These calculated values have been blurred a little, so none is exact

Compound, Space group, System, Functional, Remark, Result
elemental silicon-I, -, substitutional Au impurity complexed with a substitutional In impurity, approximate HSE06 hybrid DFT, -, transition level above valence band (-1/-2) 0.69 eV
HfO2, Pca21, "La migration by the vacancy mechanism, polar orthorhombic, on Hf's site, paired with a vacancy of Hf, charge -5", approximate HSE06 hybrid DFT, The r2SCAN search in 96 sites also met a path whose top is at only about 2.7 eV, migration barrier (within the (0 1 0) plane) 3.37 eV
bixbyite In2O3, Ia-3, Ga on In's site next to Hf on In's site, approximate HSE06 hybrid DFT, -, binding energy (positive if they attract) (between neutral defects) -0.1 eV
alpha-quartz SiO2, P3221, B on Si's site next to interstitial Na, approximate HSE06 hybrid DFT, -, binding energy (positive if they attract) (B_Si(-1) + Na_i(+1) → B_Si–Na_i(0)) 1.17 eV
HfSiO4, I41/amd, Ti on Hf's site next to Y on Hf's site, approximate HSE06 hybrid DFT, -, transition level above valence band (-2/-3) 6.25 eV
alpha-aluminium oxide, -, Cl substitutional on O complexed with a vacancy on the O sublattice, approximate HSE06 hybrid DFT, -, binding energy (positive if they attract) (Cl_O(+1) + v_O(+1) → Cl_O–v_O(+2)) -0.22 eV
wurtzite AlN, P63mc, Y on Al's site next to interstitial H, approximate HSE06 hybrid DFT, -, binding energy (positive if they attract) (Y_Al(0) + H_i(-1) → Y_Al–H_i(-1)) 0.71 eV
hexagonal boron nitride, #194, "Cr diffusing interstitially, 1+ charge state, unpaired electrons: 5", approximate HSE06 hybrid DFT, -, migration barrier (within the (0 0 1) plane) 0.19 eV